# ML estimates for known or invented materials

1. Eu2CrH7 (C2/c, monoclinic): ML-DFT-r2SCAN mean electron effective mass 1.6 m_e
2. Ag2MnHfTe3S (Cm, monoclinic): ML-r²SCAN+rVV10 mean electron effective mass 1.0 m_e
3. Rb7Cu3O8 (P1, triclinic): ML-DFT-r2SCAN mean electron effective mass 11 m_e
4. Lu2SeO6 (I4_1/acd, tetragonal): ML-DFT-r2SCAN mean electron effective mass 0.6 m_e
5. C13H18ClSeO (P-1, triclinic): ML-r²SCAN+rVV10 mean electron effective mass 6 m_e
6. Ca2MgSi2O7 (P-421m): ML-DFT-r2SCAN mean electron effective mass 0.5 m_e
7. C2H4N6O (Amm2, orthorhombic): ML-r²SCAN+rVV10 mean electron effective mass 6 m_e
8. Sc2TiO5 (C2/c, monoclinic): ML-DFT-r2SCAN mean electron effective mass 2.6 m_e